Surrogate-model predictions

{"formula": "α-GaN", "case": "Hf incorporated on the Ga sublattice paired with In incorporated on the Ga sublattice", "xc": "ML-estimated HSE06", "binding energy (positive if they attract) (Hf_Ga(+1) + In_Ga(0) → Hf_Ga–In_Ga(+1)) [eV]": 0.02}
{"formula": "alpha-quartz SiO2", "sg": "P3_221", "case": "As incorporated on the Si sublattice paired with Lu incorporated on the Si sublattice", "xc": "ML-predicted HSE06", "binding energy (positive if they attract) (As_Si(+1) + Lu_Si(0) → As_Si–Lu_Si(+1)) [eV]": 0.65}